crystal  symmetry  system  functional  remark  result
GaAlAs2  P-4m2, #115  H_i center, Δμ at the growth limit of lowest defect ΔHf  ML-r2SCAN with HSE06 band edges  further charges may be stable  formation energy at the VBM for charge state -1 2.98 eV
LiAu5Ge  P4/nmm, #129  -  ML-r2SCAN+rVV10  -  E_coh 3.65 eV per atom
Sr2CaIrO6  I4/m, #87  -  ML-DFT-r2SCAN  -  phonon contribution to the Helmholtz free energy (T = 50 K) 57.5 meV/atom
ZnS2O6F2  P21/c, #14  -  ML-r2SCAN shifted to the HSE06 gap  -  absorption coefficient at 589 nm from direct transitions 0.0 per μm